Properties predicted by machine learning for materials that may not exist (not first-principles results).

When monoclinic AgCrZrS4 (space group Cm) is calculated with ML-HSE06 with spin-orbit coupling where it matters, averaged at 300 K, over all directions, the HSE06 mean hole effective mass mh* is 0.70 mₑ. We ran ML-r2SCAN on orthorhombic IrCo7Si16 (space group P2221) and found that its modulus of elasticity in shear is 97 GPa. When a Be3Mo gate on HfO2 is calculated with ML-r2SCAN (remark: a learned potential made the glass; this method failed a lab check), the effective work function is 3.66 eV. We ran ML-r2SCAN with HSE06 band edges on Mg_Cu in orthorhombic Cu2CdSiSe4 (space group Pmn21) (in the growth that favours it most) (remark: further charges may be stable) and found that its formation energy (EF = Eg/2) is 0.68 eV. When tetragonal V2FeB2 (space group P4/mbm) is calculated with ML-r2SCAN, the Drude plasma frequency is 3.23 eV. When orthorhombic BaSr2Au4 (space group Immm) is calculated with ML-r2SCAN, the bulk modulus is 44.9 GPa. We ran ML-r2SCAN on hexagonal Hf5RhAu3 (space group P63/mcm) and found that its Drude plasma frequency is 2.82 eV. We ran ML-r2SCAN+rVV10 with HSE06 band edges on cubic Na2S(111) with a tetragonal W5Si3(100) overlayer, coincidence cell 3 (remark: this method failed a lab check) and found that its Ec − EF at the interface is 0.79 eV. When cubic BeS(110) with a trigonal TiSe2(0001) overlayer is calculated with ML-r2SCAN+rVV10 with HSE06 band edges (remark: this method failed a lab check), the Ec − EF at the interface is 2.29 eV. We ran ML-r2SCAN on monoclinic NaZr3O4 (space group P2/c) and found that its bulk modulus is 158 GPa. When the Cd0.4375Mg0.5625Se0.625Te0.375–CdSe1−xTex (x = 0.1875) heterointerface on CdSe(001) is calculated with ML-HSE06 + SOC (remark: this method failed a lab check), the CBO (CdSe0.8125Te0.1875 − Cd0.4375Mg0.5625Se0.625Te0.375) is -0.71 eV. We ran ML-HSE06 + SOC on the AlxGa1−xAs (x = 0.1875)–GaAs1−xPx (x = 0.25) heterointerface on GaAs(001) (remark: this method failed a lab check) and found that its CBO (GaAs0.75P0.25 − Al0.1875Ga0.8125As) is 0.01 eV.